Machine-learning estimates, not calculations

{"formula": "K2S(110) with a rhombohedral LaAlO3(11-20) overlayer", "xc": "ML-r2SCAN+rVV10", "work of separation [J/m²]": 0.8}
{"formula": "Te4O9(0001) with a LuIr2(111) overlayer", "xc": "ML-r2SCAN+rVV10", "remark": "this method failed a lab check: work of separation", "work of separation [J/m²]": 3.5}
{"formula": "BaAu2P4(001) with a FeSi(110) overlayer", "xc": "ML-r2SCAN+rVV10", "work of separation [J/m²]": 2.4}
{"formula": "Nb2AlC(0001) with a PtSb(10-10) overlayer", "xc": "ML-r2SCAN+rVV10", "work of separation [J/m²]": 3.4}
{"formula": "HfIr3(100) with a ZrSi(001) overlayer", "xc": "ML-r2SCAN+rVV10", "work of separation [J/m²]": 5.3}
{"formula": "CaBr2(010) with a BP(110) overlayer", "xc": "ML-r2SCAN+rVV10", "work of separation [J/m²]": 0.5}
{"formula": "BiOBr(001) with a CoGa(110) overlayer", "xc": "ML-r2SCAN+rVV10", "remark": "this method failed a lab check: work of separation", "work of separation [J/m²]": 0.3}
{"formula": "ThN(100) with a NiAs(10-10) overlayer", "xc": "ML-r2SCAN+rVV10", "work of separation [J/m²]": 2.3}
{"formula": "tetragonal MoO2(100) with a PdCoO2(0001) overlayer", "xc": "ML-r2SCAN+rVV10", "work of separation [J/m²]": 2.5}
{"formula": "CuInSe2(110) with an AgInS2(110) overlayer", "xc": "ML-r2SCAN+rVV10", "work of separation [J/m²]": 1.1}
{"formula": "Ca2SnO4(101) with a Na2Se(110) overlayer", "xc": "ML-r2SCAN+rVV10", "work of separation [J/m²]": 0.9}
{"formula": "PtP2(110) with a V(110) overlayer", "xc": "ML-r2SCAN+rVV10", "remark": "this method failed a lab check: work of separation", "work of separation [J/m²]": 4.6}
{"formula": "β-W(100) with a ScNi2(100) overlayer", "xc": "ML-r2SCAN+rVV10", "work of separation [J/m²]": 5.7}
{"formula": "Na(110) with a Nb3Sn(100) overlayer", "xc": "ML-r2SCAN+rVV10", "work of separation [J/m²]": 1.2}
{"formula": "Dy(10-10) with a TaMoN(001) overlayer", "xc": "ML-r2SCAN+rVV10", "work of separation [J/m²]": 2.3}
{"formula": "FeCo(110) with a Zr2InN(0001) overlayer", "xc": "ML-r2SCAN+rVV10", "work of separation [J/m²]": 4.7}
{"formula": "BaPd(010) with a Cr2AlC(0001) overlayer", "xc": "ML-r2SCAN+rVV10", "work of separation [J/m²]": 1.5}
{"formula": "FeCo(110) with an Y2C3(110) overlayer", "xc": "ML-r2SCAN+rVV10", "work of separation [J/m²]": 2.5}
{"formula": "Gd2BiO2(101) with a Pd4S(110) overlayer", "xc": "ML-r2SCAN+rVV10", "work of separation [J/m²]": 2.4}
{"formula": "bcc W(100) with a Ti5Si4(001) overlayer", "xc": "ML-r2SCAN+rVV10", "work of separation [J/m²]": 5.4}
{"formula": "ScPt(110) with a NdCd(111) overlayer", "xc": "ML-r2SCAN+rVV10", "work of separation [J/m²]": 2.1}
{"formula": "Pm-3m Cu3Au(111) on P-6m2 ZrTe(10-11)", "xc": "ML-r2SCAN+rVV10", "work of separation [J/m²]": 2.4}
{"formula": "Mg(0001) on BaO(001) (rock salt structure)", "xc": "ML-r2SCAN+rVV10", "remark": "this method failed a lab check: a work of adhesion's change between two substrates", "work of separation [J/m²]": 0.6}
{"formula": "ZrTe(11-20) with a ZrN(100) overlayer", "xc": "ML-r2SCAN+rVV10", "work of separation [J/m²]": 1.5}
{"formula": "Hf2S(0001) with a Ni(111) overlayer", "xc": "ML-r2SCAN+rVV10", "work of separation [J/m²]": 4.9}
{"formula": "Bi4Se3(0001) with an YMg(110) overlayer", "xc": "ML-r2SCAN+rVV10", "work of separation [J/m²]": 2.3}
{"formula": "I4/m Hf5Te4(110) on P-6m2 TaN(11-20)", "xc": "ML-r2SCAN+rVV10", "work of separation [J/m²]": 2}
{"formula": "Ce(111) on Ga-ended Ti2GaC(0001) (211 MAX structure)", "xc": "ML-r2SCAN+rVV10", "remark": "this method has passed no lab check, and failed one on pairs that react", "work of separation [J/m²]": 2.8}
{"formula": "P4/mmm TiAl(110) on C2/m CuAl(10-1)", "xc": "ML-r2SCAN+rVV10", "work of separation [J/m²]": 3}
{"formula": "PdF4(010) with a hexagonal MoS2(0001) overlayer", "xc": "ML-r2SCAN+rVV10", "work of separation [J/m²]": 0.5}
{"formula": "Li2O(111) with a Li3As(0001) overlayer", "xc": "ML-r2SCAN+rVV10", "work of separation [J/m²]": 0.6}
{"formula": "Ba3P2O8(01-15) with a WS2(0001) overlayer", "xc": "ML-r2SCAN+rVV10", "work of separation [J/m²]": 0.4}